Neural-network predictions for real and hypothetical materials (not simulated directly):

ML-r2SCAN+rVV10 gives TeO2(101) [P41212]/InSbS3(001) [Pnma] (remark: this method failed a lab check) a work of separation of 0.30 J/m². ML-r2SCAN+rVV10 with HSE06 band edges gives I41/amd HfSiO4(110) on Fm-3m PbS(100) a valence offset (film less substrate) of -4.53 eV. ML-HSE06 predicts that the point defect N(O) in ScBO3 (R-3c, rhombohedral) (remark: further charges may be stable) has a transition level above valence band (0/-1) of 2.86 eV. ML-r²SCAN gives SrTi4O9 (Pmmn, orthorhombic) a mean electron effective mass of 2.45 m_e. ML-r2SCAN+rVV10 with HSE06 band edges predicts that the point defect Mg(Cu) in Cu2Al2Te3Se (C2, monoclinic) (remark: further charges may be stable) has a transition level above valence band (+1/0) of 1.92 eV. an ML model of a dielectric-dependent hybrid + spin-orbit coupling gives the interface of LaSc0.25Al0.75O3 with PbTiO3, strained to La0.5Y0.5ScO3 (001) (remark: this method failed a lab check) an electron barrier from the first layer into the second of -2.44 eV. ML-r²SCAN gives BaPt2Bi2 (P21/m, monoclinic) a bulk modulus of 80 GPa. ML-r²SCAN gives LaCu2Si2 (I4/mmm, tetragonal) a shear modulus of 74 GPa. ML-r2SCAN+rVV10 predicts that MgO(100) [Fm-3m]/SiS2(010) [Ibam] (remark: this method failed a lab check) has a work of separation of 0.27 J/m². ML-r²SCAN gives K3InSb2 (P21/c, monoclinic) an electronic permittivity of 6.87. ML-r2SCAN+rVV10 gives Fm-3m Na2O(111) on I-42d AgInS2(110) (remark: this method failed a lab check) a work of separation of 0.60 J/m². ML-r²SCAN predicts that the (310) surface of Zr7TiTlMo7O8 (Cmmm) has a surface energy of 1.87 J/m2.